Properties predicted by machine learning for possibly hypothetical materials (not calculations)

crystal, symmetry, case, theory, remark, result
Sc2Cu2Ga, Immm, "neutral Cu vacancy, Cu-rich", ML-r2SCAN, -, energy of formation 1.02 eV
monoclinic PTe3Y3, C2/m, -, ML-r2SCAN, -, ε_∞ 9.3
tetragonal AlBa3O4, I4/mcm, -, ML-r2SCAN, -, modulus of rigidity 36.8 GPa
Bi2SeS2, R3m, "interstitial Se, in the growth that favours it most", ML-r2SCAN+rVV10 with HSE06 band edges, further charges may be stable, formation energy with the Fermi level at midgap 1.27 eV
MgAl6Zn2Si3N12, P1, -, ML-r2SCAN+rVV10, -, "average LTC at 300 K excluding isotope scattering, from r2SCAN Boltzmann transport calculations 64 W/(m K)"
Ta17.5Te6.2Lu4.6Nb2.5O69.2 glass, -, -, ML-r2SCAN with HSE06's shift, a learned potential made the glass; this method failed a lab check, predicted band gap energy by the Tauc method 4.30 eV
KAgCS3, Cmcm, "neutral S vacancy, S-rich", ML-r2SCAN+rVV10, -, energy of formation 1.31 eV
KLiMg3Cr2InF17, P-1, -, ML-r2SCAN, without LO-TO splitting, highest optical phonon frequency at Γ 639 cm^-1
monoclinic LaPtScZn4, Pm, (1 0 1) surface, ML-r2SCAN, -, electron work function 3.46 eV
CaAg contact on InGaP2(001), -, -, ML-r2SCAN, -, interface energy -1.17 J/m^2
B5C38N5, Cm, "(010) surface, from the bulk band edges", ML-HSE06, -, IP 5.72 eV
hexagonal Ge2Hf3Ta4, P-62m, -, ML-PBEsol + SOC, -, bulk resistivity at room temperature 74 μΩ-cm
cubic CaSe (calcium selenide), Fm-3m, "Se vacancy diffusion, ion charge: -2, path: the easiest", ML-HSE06 on a learned potential's paths, -, barrier height for migration 1.98 eV
cubic Mo2P (dimolybdenum phosphide), Fm-3m, "pair of Mo_P and P_Mo antisite defects, charge: 0", ML-r2SCAN, -, energy cost of swapping two nearby atoms 3.71 eV
cubic ordered CaSe0.75S0.25, Pm-3m, (1 1 1) surface, ML-r2SCAN+rVV10, -, surface energy σ 0.98 J/m^2
rhombohedral F15ScZr3, R-3c, temp. 300 K, ML-r2SCAN, -, lattice thermal conductivity κ_l in the absence of isotopic disorder 2.71 W/(m K)